# Estimates from a network trained on simulations (not calculations)

Calculations on P on S's site in Y3OPS2 [C2/m] (in the growth that favours it most) with ML-r2SCAN with HSE06 band edges (remark: further charges may be stable) yield a formation energy in the -1 charge state with the Fermi level at the valence band maximum of 1.87 eV.
With ML-r2SCAN with HSE06 band edges, we obtain for Mn on Li's site in Li8N2Se [I41md] (in the growth that favours it most) (remark: further charges may be stable) a formation energy in the -1 charge state with the Fermi level at the valence band maximum of 5.11 eV.